- KHF2 (space group Pmn21, No. 31), (110) face, from the bulk band edges: ML-hybrid DFT (HSE06) ionization energy 9.03 eV
- ordered Hg0.5Mg0.5Se (space group Cm, No. 8), (010) face, from the bulk band edges: ML-hybrid DFT (HSE06) ionization energy 6.28 eV
- InGaO3 (space group P63/mmc), (30-34) surface, from the bulk band edges: ML-DFT (r2SCAN) ionization energy 7.18 eV
- Mg2GeP4 (space group I-42d), (110) surface, from the bulk band edges: ML-hybrid DFT (HSE06) ionization energy 5.58 eV
- CaGeO3 (space group P-3m1, No. 164), (01-13) face, from the bulk band edges: ML-hybrid DFT (HSE06) ionization energy 7.71 eV
- Ag2MgSiTe2Se2 (space group C2, No. 5), (100) face, from the bulk band edges: ML-r²SCAN+rVV10 ionization energy 5.09 eV
- Ba2YMoO6 (space group C2/m, No. 12), (31-1) face, from the bulk band edges: ML-hybrid DFT (HSE06) ionization energy 4.40 eV
- ZnHfS3 (space group Pnma), (100) surface, from the bulk band edges: ML-DFT (r2SCAN) ionization energy 6.40 eV